| Compound | Symmetry | Method | Cohesive energy with SOC [eV per atom] |
|---|---|---|---|
| FeNi3Al2 | P-3m1 | ML-r²SCAN | 4.7 |